Within ML-r²SCAN+rVV10 with HSE06 band edges, P4/mmm K2PtCl4(001) on Immm CsS(101), fit 4 is found to have a valence offset (film less substrate) of -1.60 eV.
Within ML-r²SCAN+rVV10 with HSE06 band edges, orthorhombic antiperovskite Ba3GeO(010) on a tetragonal ZnGa2S4(100) substrate is found to have a valence offset (film less substrate) of 2.56 eV.
cubic PbTe(100) on a SnSe(010) [Cmcm] substrate, fit 2 was studied in ML-r²SCAN+rVV10 with HSE06 band edges, where its valence offset (film less substrate) equals -0.34 eV.
cubic SrF2(111) on a cubic InAs(110) substrate was studied in ML-r²SCAN+rVV10 with HSE06 band edges, where its valence offset (film less substrate) equals -5.30 eV.